## CuMg2 (space group P6_3/mmc)
ML-r2SCAN results
predicted energy band gap: 0.00 eV

## Zn0.4375Cd0.5625Se–MgSe heterointerface, coherently strained to (001)-oriented GaSb
ML-HSE06+SOC results
remark: this method failed a lab check
ΔE_v (Zn0.4375Cd0.5625Se relative to MgSe): 0.82 eV